Machine-learning estimates, not calculations

crystal  functional  ideal work of separation [J m-2]
Fm-3m Rb2PtCl6(100) on Pca21 ZrO2(100)  ML-predicted r2SCAN+rVV10  0.31
NbAu<sub>2</sub> (10-11) deposited on Co<sub>2</sub>Si (101)  ML-predicted r2SCAN+rVV10  3.74